Machine-learning estimates (not calculations):

Calculations on Ca₃Mg₃MnZnO₈ (space group P2₁/m) with ML-HSE yield an ε_inf of 3.50. With ML-r²SCAN, we obtain for Mg4Hf4O11 (space group Pm) an ε_inf of 5.09. With ML-r²SCAN, we obtain for MgBi₂S₄ (space group I4̄2m) a clamped-ion permittivity ε_∞ computed with the r2SCAN functional of 8.6. Calculations on La₄P₄Se₁₂SO₃ (space group P1̄) with ML-r2SCAN and r2SCAN+rVV10 yield an ε_inf of 5.69. Calculations on Sb2Te3 (space group P-1) with ML-HSE yield an ε_inf of 15.6. Calculations on K₇Sn₄SbSe₁₀ (space group P1̄) with ML-r2SCAN and r2SCAN+rVV10 yield an ε_inf of 5.31. Calculations on LuAu₂YSe₂S₂ (space group Pmc2₁) with ML-r2SCANh yield an ε_inf of 7.09. With ML-HSE, we obtain for BeMg₁₄FeO₁₆ (space group Pmmm) an ε_inf of 3.10. Calculations on KNaCu₆S₄ (space group R3̄m) with ML-HSE yield an ε_inf of 5.19. Calculations on InGa₃N₄ (space group Cmc2₁) with ML-HSE yield an ε_inf of 5.58. Calculations on Dy4O5S (space group P2/m) with ML-HSE yield an ε_inf of 4.29. With ML-r2SCAN and r2SCAN+rVV10, we obtain for AgCdInSe₃ (space group Cm) an ε_inf of 8.0. Calculations on NaMgBi (space group Pbca) with ML-r²SCAN yield an ε_inf of 11.2. Calculations on Ba₂Ac₄PdPtO₁₀ (space group P4/mbm) with ML-r²SCAN yield a clamped-ion permittivity ε_∞ computed with the r2SCAN functional of 5.09. Calculations on CdIn₂Se₄ (space group P4̄2m) with ML-r²SCAN yield a clamped-ion permittivity ε_∞ computed with the r2SCAN functional of 6.68. Calculations on K₂Li₃GaO₄ (space group Ibam) with ML-HSE yield an ε_inf of 2.78. With ML-r²SCAN, we obtain for Ga₂GeTe (space group I4̄2d) an ε_inf of 13.9. With ML-r²SCAN, we obtain for SiGe₃Se₄O₄ (space group Pmn2₁) an ε_inf of 4.16. Calculations on W₂O₃(PO₄)₂ (space group Pnnm) with ML-HSE yield an ε_inf of 3.32. Calculations on ZnCo2O4 (space group Fd-3m) with ML-r2SCAN0 yield an ε_inf of 4.99. With ML-HSE, we obtain for Co₂O(PO₄) (space group P6) an ε_inf of 4.65. With ML-HSE, we obtain for LuWN₃ (space group Cmcm) an ε_inf of 7.03. With ML-HSE, we obtain for CsNaGeF₆ (space group Pnma) an ε_inf of 1.94. With ML-r²SCAN, we obtain for ZnBe₂Te₃ (space group I4̄m2) a clamped-ion permittivity ε_∞ computed with the r2SCAN functional of 7.14.